Predictions of a model fitted to DFT for possibly hypothetical materials

Calculations on the neutral V_Ru defect in ScRuBi (space group #189) (at the Ru-rich extreme) with ML-DFT (r2SCAN) yield an E_f of -0.1 eV.
With ML-r²SCAN+U, we obtain for a neutral Ca vacancy in Ca3Lu2O7 (space group Cmc21) (Ca-rich) an E_f of 8.6 eV.